At the ML-r2SCAN+D3 level, arsenic-antimony-selenium glass (27 at.% As, 27 at.% Sb and 46 at.% Se) (remark: a learned potential made the glass) shows a formation energy E<sub>f</sub> of -0.1 eV atom⁻¹.
According to ML-r2SCAN, the (010) surface of AgCoF6 (P-1) has a valence band maximum below the vacuum level of 9.2 eV.
According to ML-r2SCAN, Si-Sc-O glass (cation ratio Si:Sc = 53:47) (remark: a learned potential made the glass) has a formation energy E<sub>f</sub> of -3.2 eV atom⁻¹.
According to ML-r2SCAN, Ca1 Nb12 P3 (#121) has an estimated bandgap energy of 0.0 eV.
According to ML-r2SCAN, Ra2H3At (P-3m1) has a m<sub>h</sub> of 0.6 m0.
According to ML-HSE06, the P<sub>S</sub> defect in Ba1 Cu2 S4 Sn1 (#152) (remark: further charges may be stable) has an E(0/1−) - E<sub>VBM</sub> of 0.7 eV.
At the ML-r2SCAN level, Co1 Rh1 Ru2 Sc8 (#97) shows a plasma frequency of 2.1 eV.
According to ML-r2SCAN with HSE06 band edges, S on P's site in MnP4 (Cc) (remark: further charges may be stable) has an E(1+/0) - E<sub>VBM</sub> of 1.1 eV.
At the ML-r2SCAN+rVV10 with HSE06 band edges level, Br on S's site in Pd3P2S8 (P-3m1) (in the growth that favours it most) (remark: further charges may be stable) shows an energy of defect formation with the Fermi level at the gap centre of 1.1 eV.
At the ML-HSE06 level, Mo2 O10 Y3 (#1) shows an ε<sub>∞</sub> of 4.6.
According to ML-r2SCAN+rVV10, Fd-3m YNi2(111) on P3221 SiO2(10-10) (remark: this method failed a lab check) has a work of separation of 3.6 J m⁻².
According to ML-r2SCAN+rVV10 with HSE06 band edges, monolayer HfS<sub>2</sub> supported on Bi (0001) (remark: this method failed a lab check) has an E<sub>c</sub> − E<sub>F</sub> at the interface of 0.2 eV.